* Cr₂Ta₂Al (R3̄m): ML-r2SCAN meta-GGA Im ε_inter at ħω = 1.25 eV 30.9
* Pt4Zn7Au (P-3m1): ML-r2SCAN meta-GGA Im ε_inter at ħω = 1.25 eV 25.2
* Al₄Nb₅Mg (P4/mmm): ML-r2SCAN meta-GGA Im ε_inter at ħω = 1.25 eV 29.8
* Ni6RhAu (P-6m2): ML-r2SCAN meta-GGA Im ε_inter at ħω = 1.25 eV 38.5
* Sc3V11C12 (C2/m): ML-r2SCAN meta-GGA Im ε_inter at ħω = 1.25 eV 26.9
* Ga₃In₆MgBa₃Si (Cm): ML-r2SCAN meta-GGA Im ε_inter at ħω = 1.25 eV 33.0
* Pd7Sb3 (C2/m): ML-r2SCAN meta-GGA Im ε_inter at ħω = 1.25 eV 27.5
* Ca₃PdY₂ (P1): ML-r2SCAN meta-GGA Im ε_inter at ħω = 1.25 eV 22.2
* CuRuSrSi₂ (I4̄m2): ML-r2SCAN meta-GGA Im ε_inter at ħω = 1.25 eV 20.8
* InPt₆As (P4/mmm): ML-r2SCAN meta-GGA Im ε_inter at ħω = 1.25 eV 31.8
* AlTi₄B₅ (Pmma): ML-r2SCAN meta-GGA Im ε_inter at ħω = 1.25 eV 27.2
* Ta₇La (Fm3̄m): ML-r2SCAN meta-GGA Im ε_inter at ħω = 1.25 eV 27.0
* Sr2S4Si3Bi (P-4m2): ML-r2SCAN meta-GGA Im ε_inter at ħω = 1.25 eV 4.76
* Cr₂Sm₂C₃ (C2/m): ML-r2SCAN meta-GGA Im ε_inter at ħω = 1.25 eV 23.7
* SnP7 (P-43m): ML-r2SCAN meta-GGA Im ε_inter at ħω = 1.25 eV 7.5
* Li2Ni5Ag4Sn2Au2 (C2/m): ML-r2SCAN meta-GGA Im ε_inter at ħω = 1.25 eV 22.8
* AgInCa (Cmcm): ML-r2SCAN meta-GGA Im ε_inter at ħω = 1.25 eV 28.0
* Ga₄Zn₄Cu (I4/mmm): ML-r2SCAN meta-GGA Im ε_inter at ħω = 1.25 eV 44.6
* Co₃Si₂Ag₃Ru₂Pt₂ (P4/mmm): ML-r2SCAN meta-GGA Im ε_inter at ħω = 1.25 eV 35.6
* Rh3Zn2Cu2 (C2/m): ML-r2SCAN meta-GGA Im ε_inter at ħω = 1.25 eV 44.6
* Mg4PdIrGe2 (P-6m2): ML-r2SCAN meta-GGA Im ε_inter at ħω = 1.25 eV 15.8
* HfSr₂As₃ (Cmcm): ML-r²SCAN+rVV10 Im ε_inter at ħω = 1.25 eV 4.23
* Ag₂Mn₄La₃ (C2/m): ML-r2SCAN meta-GGA Im ε_inter at ħω = 1.25 eV 33.2
* Ga₆PdRuBa₂ (R3̄m): ML-r2SCAN meta-GGA Im ε_inter at ħω = 1.25 eV 25.1
* In₃CoSc₄ (P4/mmm): ML-r2SCAN meta-GGA Im ε_inter at ħω = 1.25 eV 19.7
* Ru₆SnTi₆ScS (P6₃mc): ML-r2SCAN meta-GGA Im ε_inter at ħω = 1.25 eV 26.6
* CoDyGe (Pnma): ML-r2SCAN meta-GGA Im ε_inter at ħω = 1.25 eV 23.1
* CoBaSi₂ (Pmmn): ML-r2SCAN meta-GGA Im ε_inter at ħω = 1.25 eV 16.9
* Zn₄Ga₄Y₃ (Immm): ML-r2SCAN meta-GGA Im ε_inter at ħω = 1.25 eV 24.0
* CaY₅Ge₅ (C2/m): ML-r²SCAN+rVV10 Im ε_inter at ħω = 1.25 eV 17.1
* ordered Ba₁.₅Ca₀.₅ZnSn₄Pd (Cmmm): ML-r2SCAN meta-GGA Im ε_inter at ħω = 1.25 eV 22.0
* Sb7Pt (Fd-3m): ML-r2SCAN meta-GGA Im ε_inter at ħω = 1.25 eV 55.2